# Estimates from a network trained on simulations for materials that may not exist (not simulated directly)

compound; functional; remark; result
film of a-Y0.9Er0.1O1.5 on 4H-SiC; ML-r2SCAN with hybrid band edges; "a learned potential made the glass; this method failed a lab check; 4f levels left out"; ΔE_c (Y0.9Er0.1O1.5 minus 4H-SiC) -0.17 eV
film of a-Y0.7Ga0.3O1.5 on GaN; ML-r2SCAN with hybrid band edges; "a learned potential made the glass; this method failed a lab check"; ΔE_c (Y0.7Ga0.3O1.5 minus GaN) 1.18 eV
film of a-La0.6Ga0.4O1.2 on MoS2 monolayer; ML-r2SCAN with hybrid band edges; "a learned potential made the glass; this method failed a lab check"; ΔE_c (La0.6Ga0.4O1.2 minus MoS2) 3.10 eV
film of a-Ti0.8Ge0.2O2 on Si; ML-r2SCAN with hybrid band edges; "a learned potential made the glass; this method failed a lab check"; ΔE_c (Ti0.8Ge0.2O2 minus Si) 0.38 eV